Estimated by a model fitted to DFT

Compound & Theory & Remark & Work of interfacial separation [J/m^2] \\
\hline
cubic Nb3Sn(110) on top of orthorhombic Rh2O3(001) & ML-estimated r2SCAN+rVV10 & this method failed a lab check: work of separation & 5.8 \\
cubic TmAu(100) on top of tetragonal CoPt(001) & ML-estimated r2SCAN+rVV10 & - & 4.02 \\
antifluorite Rh2P(111) on top of tetragonal Co2B(101) & ML-estimated r2SCAN+rVV10 & - & 3.21 \\
trigonal SrMg2As2(0001) on top of orthorhombic AgCuS(001) & ML-estimated r2SCAN+rVV10 & - & 1.15 \\
cubic Co2MnSi(110) on top of cubic NaCl(110) & ML-estimated r2SCAN+rVV10 & this method failed a lab check: work of separation & 0.65 \\
B27-TiB(101) on top of bcc Nb(110) & ML-estimated r2SCAN+rVV10 & - & 5.26 \\
trigonal CaI2(0001) on top of rhombohedral RbTmO2(0001) & ML-estimated r2SCAN+rVV10 & - & 0.16 \\
monoclinic Pt5Se4(001) on top of tetragonal Hf5Te4(100) & ML-estimated r2SCAN+rVV10 & - & 0.9 \\
cubic Fe(110) on top of α-BaCu2S2(100) & ML-estimated r2SCAN+rVV10 & this method failed a lab check: work of separation & 2.37 \\
hexagonal Nb5N6(10-10) on top of tetragonal Sr4P2O(001) & ML-estimated r2SCAN+rVV10 & this method failed a lab check: work of separation & 1.97 \\
D03 LaMg3(110) on top of trigonal Mg3Nb6O11(11-20) & ML-estimated r2SCAN+rVV10 & this method failed a lab check: work of separation & 2.26 \\
hexagonal Nb5N6(10-12) on top of rhombohedral Ni3C(01-12) & ML-estimated r2SCAN+rVV10 & - & 2.95 \\
α-MoB(001) on top of cubic LaMg(100) & ML-estimated r2SCAN+rVV10 & - & 2.88 \\
Fd-3m YIr2(100) on P-6m2 TaN(10-11) & ML-estimated r2SCAN+rVV10 & - & 4.01 \\
I-42m Cu2ZnGeSe4(001) on I-42m Ag2ZnSnS4(001) & ML-estimated r2SCAN+rVV10 & - & 1.13 \\
Pm-3m Ti3AlN(111) on P63/mmc V2AlC(0001) & ML-estimated r2SCAN+rVV10 & - & 5.36 \\
cubic NbO(100) on top of β-TeO3(10-11) & ML-estimated r2SCAN+rVV10 & this method failed a lab check: work of separation & 5.76 \\
orthorhombic SrSn(111) on top of fcc Rh(111) & ML-estimated r2SCAN+rVV10 & - & 2.63 \\
hexagonal YGa2(10-11) on top of bcc Nb(110) & ML-estimated r2SCAN+rVV10 & - & 3.04 \\
F-43m AlSb(110) on Pbcn Rh2S3(010) & ML-estimated r2SCAN+rVV10 & - & 1.69 \\
cubic RbBr(100) on top of SnSe(010) [Cmcm] & ML-estimated r2SCAN+rVV10 & - & 0.24 \\
tetragonal Zr5Te4(100) on top of marcasite-type NiSb2(010) & ML-estimated r2SCAN+rVV10 & - & 1.14 \\
C15 ZrW2(110) on top of cubic DyH2(110) & ML-estimated r2SCAN+rVV10 & - & 3.03 \\
I4/m Nb4N5(001) on Pnma TiB(001) & ML-estimated r2SCAN+rVV10 & - & 3.55 \\